In0.1875Ga0.8125As0.5P0.5/ZnSe heterojunction (substrate: ZnS(110))
functional: ML-HSE06 + spin-orbit coupling
remark: this method failed a lab check
VBO (In0.1875Ga0.8125As0.5P0.5 − ZnSe): 0.77 eV